* P63/mmc Ru(0001) on Fm-3m Rb2S(111): ML-r2SCAN+rVV10 (remark: this method failed a lab check) work of separation 0.6 J/m²
* film of triclinic HfZrO4(001) [baddeleyite (001)] on NaCl(100): ML-r2SCAN+rVV10 (remark: this method failed a lab check) work of separation 0.8 J/m²
* film of Co2Al9(101) on ZnGa2S4(100): ML-r2SCAN+rVV10 (remark: this method failed a lab check) work of separation 1.4 J/m²
* P42/mnm GeO2(110) on Fd-3m ZnGa2O4(110): ML-r2SCAN+rVV10 (remark: this method failed a lab check) work of separation 1.5 J/m²
* film of Ag3AsSe3(11-20) on cubic ZnS(110): ML-r2SCAN+rVV10 (remark: this method failed a lab check) work of separation 0.5 J/m²
* film of Mo5Si3(110) on Nb3Au(100): ML-r2SCAN+rVV10 (remark: this method failed a lab check) work of separation 4.7 J/m²
* film of SnS(100) on MgCN2(01-12): ML-r2SCAN+rVV10 (remark: this method failed a lab check) work of separation 0.4 J/m²
* film of LaSn3(110) on tetragonal GeO2(110): ML-r2SCAN+rVV10 (remark: this method failed a lab check) work of separation 1.6 J/m²
* film of AuSn4(001) on Si(100), lattice match 4: ML-r2SCAN+rVV10 (remark: this method failed a lab check) work of separation 1.7 J/m²
* Fm-3m Cu(110) on P42/mnm SnO2(101): ML-r2SCAN+rVV10 (remark: this method failed a lab check) work of separation 1.9 J/m²
* film of Sr2TiO4(001) on ZrNi3(10-10): ML-r2SCAN+rVV10 (remark: this method failed a lab check) work of separation 1.9 J/m²
* P63/mmc V2AlC(0001) on P63/mmc Ti(0001): ML-r2SCAN+rVV10 (remark: this method failed a lab check) work of separation 5.1 J/m²